Throughout this document, values are a machine-learned model's estimates of what the named functional would produce, not calculations or measurements. Some random noise has been added.

Checked the estimated r2SCAN+rVV10 work of separation (relaxed, with the impurity staying on whichever surface gives the lower energy) for Ir(111) on MoB2(01-12) (rhombohedral MoB2 structure) with 9.3e14 C atoms per square centimetre between them (remark: this method has passed no lab check, and failed one on pairs that react) and got 4.2 J/m2.
This section concerns W substituting for Si and Au substituting for Si on neighbouring sites in Si (Fd-3m), whose binding energy (neutral pair relative to its separate neutral parts, positive if bound) in estimated HSE06 is 0.2 eV.
The estimated HSE06 functional places the binding energy (separated minus paired, all defects neutral) for a complex of Se on the S sublattice and one Nb atom in an interstitial position at nearest-neighbour separation in ZnS (F-43m) at 0.31 eV.
We consider Ag(111) on ZrO2-ended cubic perovskite-type BaZrO3(001) with S at a coverage of 0.83 ML where the two meet (remark: this method failed a lab check: a work of adhesion's change between two substrates), for which the estimated r2SCAN+rVV10 relaxed separation work is 0.9 J/m2.
In this work, the relaxed film-substrate work of separation for Au(111) in contact with fluorite-type CeO2(110) across an interface containing H impurities at 7.2e14 cm⁻² (remark: this method failed a lab check: a work of adhesion's change between two substrates) at the estimated r2SCAN+rVV10 level is about 0.9 J/m².
Estimated HSE06 pair binding energy (neutral charge states, negative if unbound) for Re occupying one Ge site and a single O atom replacing Ge in adjacent positions in the Ge (Fd-3m) lattice: 2.09 eV.
Our estimated HSE06 estimate of the binding energy (energy released when two neutral defects form a neutral pair) for a complex of an extra Mo atom between lattice sites and a single Mo interstitial at nearest-neighbour separation in In2O3 (Ia-3) is 1.5 eV.
Note that the estimated HSE06 trapping energy (energy released when the neutral cluster binds one more neutral interstitial) for the Pd_i defect attached to a complex of one vacancy and three P on adjoining lattice sites in Si is about 3.75 eV.
